Learned estimates of DFT results (not first-principles results).

According to ML-r2SCAN+U+rVV10, Cs3Li3Mn2O5F3 [C2/m] has a hole mass of 10.9 m_0.
According to ML-r2SCAN, CSb3S3 [P212121] has a hole mass of 1.32 m_0.
At the ML-HSE06 with spin-orbit coupling where it matters, averaged at 300 K, over all directions level, monoclinic Ga$_3$CuSiAu$_2$Se$_4$ [C2, No. 5] shows a direction-averaged hole mass from HSE06 of 0.51 m_0.
According to ML-r2SCAN+U, monoclinic Mn$_2$Br$_3$Cl [C2/m, No. 12] has a hole mass of 2.20 m_0.
At the ML-r2SCAN level, triclinic Er$_2$Te$_4$SO$_{14}$ [P$\bar{1}$, No. 2] shows a hole mass of 6.2 m_0.
According to ML-r2SCAN, monoclinic Nd$_2$O$_2$(O$_2$) [C2/m, No. 12] has a hole mass of 2.27 m_0.
According to ML-HSE06 with spin-orbit coupling where it matters, averaged at 300 K, over all directions, monoclinic MgAl$_2$Ag$_6$S$_7$ [Pc, No. 7] has a direction-averaged hole mass from HSE06 of 1.71 m_0.
According to ML-r2SCAN, CsCuF3 [P1] has a hole mass of 8.4 m_0.
According to ML-r2SCAN+rVV10, tetragonal Mg$_4$SbBr$_5$ [I4$_1$/amd, No. 141] has a hole mass of 0.75 m_0.
According to ML-r2SCAN+rVV10, trigonal KLi$_2$AcBi$_2$ [P$\bar{3}$m1, No. 164] has a hole mass of 0.37 m_0.
At the ML-r2SCAN+rVV10 level, monoclinic LiCeBrCl$_4$ [C2/m, No. 12] shows a hole mass of 2.90 m_0.
At the ML-r2SCAN level, monoclinic ZrTaNi$_2$Bi$_2$ [Pm, No. 6] shows a hole mass of 0.97 m_0.
At the ML-r2SCAN+rVV10 level, orthorhombic Sr$_2$BiGaSe$_5$ [Pnma, No. 62] shows a hole mass of 1.37 m_0.
At the ML-r2SCAN level, LaScPuO6 [Pc] shows a hole mass of 10.9 m_0.
At the ML-r2SCAN+U level, orthorhombic K$_3$CrO$_4$ [Fmm2, No. 42] shows a hole mass of 13.9 m_0.
At the ML-r2SCAN level, hexagonal BaMg$_2$(BO$_3$)F$_3$ [P6$_3$, No. 173] shows a hole mass of 8.3 m_0.
According to ML-r2SCAN+rVV10, RhB6S16 [P-1] has a hole mass of 4.3 m_0.
At the ML-r2SCAN level, monoclinic Sc(HPO$_4$)(H$_2$PO$_4$)·H$_2$O [P2$_1$/c, No. 14] shows a hole mass of 10.8 m_0.
At the ML-r2SCAN level, monoclinic Cs$_2$Mo$_2$O$_7$ [Cc, No. 9] shows a hole mass of 20.9 m_0.
According to ML-r2SCAN, trigonal MgPdTeO$_6$ [P$\bar{3}$1c, No. 163] has a hole mass of 3.6 m_0.
At the ML-r2SCAN level, trigonal KRh(SO$_4$)$_2$ [P$\bar{3}$, No. 147] shows a hole mass of 7.0 m_0.
At the ML-r2SCAN+U level, rhombohedral NaGa$_2$AsO$_6$ [R3, No. 146] shows a hole mass of 7.9 m_0.
According to ML-r2SCAN+rVV10, triclinic Te$_3$H$_{16}$C$_{18}$N$_2$ [P1, No. 1] has a hole mass of 2.79 m_0.
According to ML-HSE06 with spin-orbit coupling where it matters, averaged at 300 K, over all directions, orthorhombic MgZnSe$_2$ [Cmc2$_1$, No. 36] has a direction-averaged hole mass from HSE06 of 0.95 m_0.
According to ML-r2SCAN, cubic TcTeS [F$\bar{4}$3m, No. 216] has a hole mass of 0.82 m_0.
According to ML-r2SCAN+rVV10, monoclinic Ca$_2$ICl$_3$ [C2/m, No. 12] has a hole mass of 1.84 m_0.
At the ML-r2SCAN level, monoclinic Ca$_5$TaN$_5$ [Cm, No. 8] shows a hole mass of 3.3 m_0.
At the ML-r2SCAN level, RaBaHfSnO6 [F-43m] shows a hole mass of 2.16 m_0.
According to ML-r2SCAN, tetragonal Mg$_{10}$Si$_3$C$_2$O$_{20}$ [P$\bar{4}$2m, No. 111] has a hole mass of 9.5 m_0.
According to ML-r2SCAN+rVV10, monoclinic RbBeAuS$_2$ [P2/c, No. 13] has a hole mass of 0.72 m_0.
According to ML-r2SCAN, hexagonal In$_2$Ga$_3$O$_6$N [P6$_3$mc, No. 186] has a hole mass of 4.2 m_0.
According to ML-r2SCAN, monoclinic Na3Mn2US6 [C2/m] has a hole mass of 4.1 m_0.